Formula  Space group  System  Functional  Remark  Result
BaLaAuS₃  Cmcm, orthorhombic  -  ML-r²SCAN+rVV10, without spin-orbit coupling, averaged at 300 K, over all directions  -  average hole effective mass 1.07 m0
BaNi₄Ge₁₂  Im-3, cubic  migration of the Ba vacancy, path: the easiest  ML-r²SCAN on a learned potential's paths  -  migration barrier E_m 3.53 eV
LaSc₃Be₂Ge₂S₁₂  P-1, triclinic  -  ML-r2SCAN  without LO-TO splitting  ω_max(Γ) 532 cm⁻¹
SrHgMgSb₂  Cmc2₁, orthorhombic  -  ML-HSE06  -  high-frequency relative permittivity 12.3
NiSc on amorphous HfO2  -  -  ML-r2SCAN  a learned potential made the glass; this method failed a lab check  eWF 3.41 eV
Ca2LaZn2Ge2O8(AsO4)  I41/acd  -  ML-r2SCAN  -  bulk elastic modulus 130 GPa
BaIr₄In₂Sn₄  I-42m, tetragonal  -  ML-r²SCAN+rVV10  -  CBM effective mass 0.77 m0
β-In₀.₅Al₁.₅O₃/β-Ga₁.₂₅Al₀.₇₅O₃, pseudomorphic on β-Al₀.₇₅Ga₁.₂₅O₃(010)  -  -  an ML model of a dielectric-dependent hybrid with spin–orbit coupling  this method failed a lab check  valence-band offset (β-Al₁.₅In₀.₅O₃ minus β-Al₀.₇₅Ga₁.₂₅O₃) -0.24 eV
Sr₂InGaS₅  Cmc2₁, orthorhombic  -  ML-r2SCAN  -  high-frequency relative permittivity 5.50
amorphous P0.6Si0.4O1.22Nb0.52 on GaN  -  -  ML-r²SCAN with hybrid band edges  a learned potential made the glass; this method failed a lab check  conduction-edge offset (P₀.₆Si₀.₄O₁.₂₂Nb₀.₅₂ relative to GaN) 1.49 eV
AlCd₂In₂GaS₈  P-3, trigonal  -  ML-r²SCANh  -  high-frequency relative permittivity 5.19
TaRh3 on Cd2SeTe(001)  -  -  ML-r2SCAN  -  interfacial energy γ 1.07 J m⁻²
In₀.₁₈₇₅Al₀.₈₁₂₅As₀.₅₆₂₅P₀.₄₃₇₅/Ga₀.₈₁₂₅In₀.₁₈₇₅Sb, pseudomorphic on Si(110)  -  -  ML-HSE06 with spin–orbit coupling  this method failed a lab check  conduction-band offset (In₀.₁₈₇₅Ga₀.₈₁₂₅Sb minus In₀.₁₈₇₅Al₀.₈₁₂₅As₀.₅₆₂₅P₀.₄₃₇₅) -0.13 eV
AlCu₃Ge₇TeO₈  R-3m, rhombohedral  -  ML-r2SCAN  -  isotopically pure average lattice thermal conductivity at 300 K (r2SCAN, BTE) 2.35 W/m-K
AgBeGaTe₃  Cm, monoclinic  -  ML-r²SCAN+rVV10  -  estimated E_gap 0.76 eV
C18H12N2O6  P1  -  ML-r²SCAN+rVV10  -  formation energy from the elements -0.22 eV atom⁻¹